Estimated by a model fitted to DFT

ML-r²SCAN+rVV10 predicts that tetragonal Mo5Si3(100) on top of cubic Mg2Sn(110) (remark: this method failed a lab check: work of separation) has an ideal work of separation (W_sep) of 2.24 J m⁻².